A fitted model's guesses for real and hypothetical materials (not simulated directly)

ML-DFT (r2SCAN) run on (001)-oriented Ba5Si3 surface (space group I4/mcm) finished: specific surface energy = 0.55 J/m^2
ML-DFT (r2SCAN) run on (001)-oriented MgFeSb surface (space group P4/nmm) finished: specific surface energy = 0.51 J/m^2
ML-DFT (r2SCAN) run on GeRuSe2S2 (space group Pc), (010) surface finished: specific surface energy = 0.61 J/m^2
ML-DFT (r2SCAN) run on (023)-oriented CaZr2O5 surface (space group Cmcm) finished: specific surface energy = 1.02 J/m^2
ML-DFT (r2SCAN) run on FeTeO4 (space group P2/c), (010) surface finished: specific surface energy = 0.59 J/m^2
ML-r2SCAN+rVV10 run on (112)-oriented Fe3Co7 surface (space group C2/m) finished: specific surface energy = 2.86 J/m^2
ML-DFT (r2SCAN) run on (001)-oriented Cr3Al4 surface (space group Pmm2) finished: specific surface energy = 1.46 J/m^2
ML-DFT (r2SCAN) run on (0001)-oriented KGeSb surface (space group P6_3mc) finished: specific surface energy = 0.42 J/m^2